Surrogate-model predictions

Within ML-r²SCAN+rVV10, a CsCl-type HoRh(110)/tetragonal Hf$_3$Te$_2$(001) stack is found to have a work of interfacial separation of 1.1 J m⁻². Within ML-r²SCAN+rVV10, a NaCl-type LiH(100)/triclinic Nb$_2$Se$_9$(001) stack is found to have a work of interfacial separation of 0.3 J m⁻². Fm-3m ScS(100) on P-31m BaSb2O6(10-12) was studied in ML-r²SCAN+rVV10 (remark: this method failed a lab check: work of separation), where its work of interfacial separation equals 2.2 J m⁻². a tetragonal TaAs(001)/cubic RuGe(100) stack was studied in ML-r²SCAN+rVV10 (remark: this method failed a lab check: work of separation), where its work of interfacial separation equals 4.8 J m⁻². an α-Co$_2$Si(101)/bcc Cs(110) stack was studied in ML-r²SCAN+rVV10, where its work of interfacial separation equals 1.1 J m⁻². Within ML-r²SCAN+rVV10, P63/mmc Ti(10-11) on Fm-3m LaMg3(110) is found to have a work of interfacial separation of 2.6 J m⁻². Within ML-r²SCAN+rVV10, Im-3m Ta(100) on P4/mmm MnGa(001) is found to have a work of interfacial separation of 4 J m⁻². Within ML-r²SCAN+rVV10, the TiAl-terminated Ti$_3$AlC(001)–V(110) interface (remark: this method has passed no lab check, and failed one on pairs that react) is found to have a work of separation (WoS) of 3.9 J m⁻². Within ML-r²SCAN+rVV10, a tetragonal ZrS(001)/calcium ferrite-type SrIn$_2$O$_4$(001) stack (remark: this method failed a lab check: work of separation) is found to have a work of interfacial separation of 1.1 J m⁻². a trigonal Ni$_2$In$_3$(10$\bar{1}$0)/cubic CoAl(110) stack was studied in ML-r²SCAN+rVV10, where its work of interfacial separation equals 2.7 J m⁻². Within ML-r²SCAN+rVV10, a cubic NdB$_6$(111)/hexagonal MoSe$_2$(0001) stack (remark: this method failed a lab check: work of separation) is found to have a work of interfacial separation of 0.5 J m⁻². Within ML-r²SCAN+rVV10, a cubic Ir(111)/orthorhombic Ag$_2$SO$_4$(111) stack (remark: this method failed a lab check: work of separation) is found to have a work of interfacial separation of 1.4 J m⁻². Within ML-r²SCAN+rVV10, a rhombohedral Ni$_3$C(11$\bar{2}$3)/cubic Co$_2$MnSi(211) stack is found to have a work of interfacial separation of 4.1 J m⁻². P4/mcc NbTe4(100) on R-3m TlErS2(0001) was studied in ML-r²SCAN+rVV10 (remark: this method failed a lab check: work of separation), where its work of interfacial separation equals 0.2 J m⁻². an orthorhombic AuSn$_4$(001)/trigonal BaZnO$_2$(10$\bar{1}$0) stack was studied in ML-r²SCAN+rVV10 (remark: this method failed a lab check: work of separation), where its work of interfacial separation equals 0.9 J m⁻². an orthorhombic Pd$_2$B(110)/hexagonal TaB$_2$(0001) stack was studied in ML-r²SCAN+rVV10, where its work of interfacial separation equals 3.8 J m⁻². Within ML-r²SCAN+rVV10, the MgGa$_2$O$_4$(001)–Ga(010) interface (remark: this method failed a lab check: a work of adhesion's change between two substrates) is found to have a work of separation (WoS) of 0.4 J m⁻². a cubic YPt$_3$(100)/orthorhombic BaZnF$_4$(010) stack was studied in ML-r²SCAN+rVV10 (remark: this method failed a lab check: work of separation), where its work of interfacial separation equals 0.7 J m⁻². Within ML-r²SCAN+rVV10, a monoclinic Ni$_3$Sn$_4$(20$\bar{1}$)/monoclinic CuNbO$_3$(110) stack (remark: this method failed a lab check: work of separation) is found to have a work of interfacial separation of 0.8 J m⁻². Within ML-r²SCAN+rVV10, a cubic SiGe(110)/trigonal La$_2$O$_2$Se(0001) stack is found to have a work of interfacial separation of 0.9 J m⁻². Within ML-r²SCAN+rVV10, Fm-3m Li2S(110) on P4/nmm CaHBr(001) is found to have a work of interfacial separation of 0.3 J m⁻². a C-type Lu$_2$O$_3$(110)/cubic Y$_2$O$_3$(110) stack was studied in ML-r²SCAN+rVV10, where its work of interfacial separation equals 2.8 J m⁻². Within ML-r²SCAN+rVV10, a cubic CoSi(100)/orthorhombic PtGeSe(010) stack (remark: this method failed a lab check: work of separation) is found to have a work of interfacial separation of 1.8 J m⁻². an α-W(110)/hexagonal Ti(10$\bar{1}$0) stack was studied in ML-r²SCAN+rVV10, where its work of interfacial separation equals 5.8 J m⁻².